Estimates, from a fitted model

ML-estimated volume per atom [Å³ per atom]
monoclinic CrH2ClF (P21), 13.34
Sr6Al0.1Ga0.9N5, 20.7
Br6Hg6N4Sn, 24.8
CuKH6C5N3O, 11.55
F2K2MnN2O4, 15.29
KBr(CN)4, 19.17
In2P3H12N3O12, 9.43
Yb6Au43Nb4, 17.85
ordered Cs2.5K1.5Sn9, 38.7
Ho2Zn3Ge6, 19.15
Ba3Mn2In2B4O14, 12.82
Er2Mn17, 14.10
NaTa3Bi2O11, 13.00
Sr2EuCoPO3, 17.21
FeB4Rh4, 10.25
V2AgSbO8, 12.62
hexagonal EuIn2Ge2 (P63/mmc), 25.8
Cs4As21I, 31.6
LaIn6Pd3Rh2, 19.27
monoclinic CrH12F(N2Cl)2 (C2/m), 10.09
Er2Mg2O5, 11.79
ZnGe3PH6NO3, 12.99
LiAl2IrO6, 9.19
InAs2H6NO6, 10.78